Machine-learning estimates, not calculations

Formula; Symmetry; Case; Functional; Remark; Result
BN; F-43m; Y on B's site next to interstitial F; ML-HSE06; -; complex binding energy ((Y_B-F_i)^• from Y_B^× + F_i^•, positive = bound) 1.63 eV
CSi; F-43m; vacancy-mediated Sr diffusion on the C sublattice, 3C, 4- charge state; ML-r2SCAN; -; migration barrier 4.65 eV
polar orthorhombic HfO2; Pca21; Mo_Hf-O_i associate; ML-HSE06; shallow levels aren't counted; transition level (2+/0) above Ev 1.8 eV
N2OSi2; Cmc21; Cl_O-Cu_i associate; ML-HSE06; -; complex binding energy ((Cl_O-Cu_i)^•• from Cl_O^• + Cu_i^•, positive = bound) -0.51 eV
baddeleyite (O2Zr); -; Cd_Zr-O_i associate; estimated HSE06; shallow levels aren't counted; donor level (+/0) above Ev 0.81 eV
cubic AsB; F-43m; As_B-O_As associate; ML-HSE06; -; complex binding energy (Fermi level in the middle of the gap, positive = bound) 2.49 eV
rhombohedral LaAlO3; R-3c; Zn on La's site next to interstitial H; ML-HSE06; shallow levels aren't counted; transition level (0/2-) below Ec 0.87 eV
diamond-cubic Ge; -; F_i-Li_i associate; ML-estimated HSE06; -; complex binding energy (Fermi level at the valence band maximum, positive = bound) 0.31 eV
rock salt MgO; -; Te_O-N_i associate; ML-predicted HSE06; -; complex binding energy ((Te_O-N_i)^• from Te_O^× + N_i^•, positive = bound) 1.03 eV
NTi; Fm-3m; vacancy-mediated Ga diffusion on the N sublattice, rock-salt; ML-r2SCAN; -; migration barrier 3.57 eV
Cu2O (dicopper oxide); #224; defect pair of a boron-on-copper substitution and a chlorine-on-oxygen substitution; ML-estimated HSE06; -; complex binding energy ((B_Cu-Cl_O)^• from B_Cu^× + Cl_O^•, positive = bound) 1.21 eV
wurtzite AlN; P63mc; Ta on Al's site next to interstitial N; surrogate HSE06; -; complex binding energy ((Ta_Al-N_i)′′′ from Ta_Al^× + N_i′′′, positive = bound) 1.9 eV
beta-Si3N4; P63/m; interstitial O next to interstitial vanadium (V, which isn't a vacancy); ML-estimated HSE06; -; complex binding energy (Fermi level in the middle of the gap, positive = bound) 2.69 eV
O3Y2; Ia-3; interstitial Co diffusion, bixbyite, neutral charge state; ML-predicted HSE06; -; migration barrier 0.8 eV
GaInO4Zn; P2/m; Ga_Zn-Mg_In associate, compositionally ordered alloy; ML-estimated HSE06; shallow levels aren't counted; donor level (+/0) above Ev 0.15 eV
YF3; Pnma; Au migration by the interstitial mechanism, orthorhombic, charge -1; estimated r2SCAN; -; migration barrier 0.96 eV